{"compound": "Ba2Sn2Sb3AsS12", "space_group": "P-4", "system": "temperature: 300", "method": "ML-DFT (r2SCAN)", "κ_L (avg., isotopically pure, 300 K, r2SCAN-BTE) [W/m-K]": 0.51}
{"compound": "RbAlSi7P2", "space_group": "No. 14", "method": "ML-DFT (r2SCAN)", "κ_L (avg., isotopically pure, 300 K, r2SCAN-BTE) [W/m-K]": 8.7}